Within ML-r2SCAN with HSE06 band edges, Sm on the Cd site in Cd<sub>4</sub>Te<sub>3</sub>S (space group P-4m2, no. 115) (in the growth that favours it most) (remark: further charges may be stable) is found to have a formation energy with the Fermi level at midgap of 1.04 eV.
Cu2SiTe4 (space group P-42m) was studied in ML-HSE06, where its estimated bandgap energy equals 0.00 eV.
Within ML-r2SCAN, LaMgSi<sub>2</sub> (space group Cmcm, no. 63) is found to have an intrinsic resistivity at 300 K of 34.0 μΩ·cm.
Within ML-r2SCAN, NaCd<sub>16</sub>Ag<sub>7</sub>La<sub>8</sub>O<sub>32</sub> (space group I4/mmm, no. 139) is found to have an estimated bandgap energy of 0.38 eV.
Within ML-r2SCAN, the NiMnSi<sub>2</sub> (011) surface (space group P2<sub>1</sub>/m, no. 11) is found to have a work function φ of 4.62 eV.
K<sub>3</sub>LiCd<sub>2</sub>F<sub>9</sub> (space group P-3m1, no. 164) was studied in ML-r2SCAN, where its estimated bandgap energy equals 0.00 eV.
Si<sub>0.41</sub>Ta<sub>0.32</sub>Al<sub>0.27</sub>O<sub>1.077</sub>N<sub>0.632</sub> glass was studied in ML-HSE06 (remark: a learned potential made the glass), where its estimated gap with tail states equals 3.48 eV.
Within ML-r2SCAN+rVV10, Ge2PbUSe6 (space group R3) is found to have an effective mass of a hole (m*<sub>h</sub>) of 2.23 m₀.